{"compound": "Nb5Fe3", "space_group": "R-3m", "method": "ML-r²SCAN", "estimated energy band gap [eV]": 0.00}
{"compound": "Sb2S3", "space_group": "R-3m", "system": "S migration by the vacancy mechanism, charge: -2, path: the easiest", "method": "ML-r2SCAN+rVV10 on a learned potential's paths", "migration energy [eV]": 0.61}
{"compound": "La3AsN", "space_group": "C2/m", "method": "ML-r2SCAN+rVV10", "shear modulus μ [GPa]": 28.4}
{"compound": "(001)-oriented Ba3Sr3La2Ga2O12 surface", "space_group": "Cm", "method": "ML-r²SCAN", "ionisation energy [eV]": 3.76}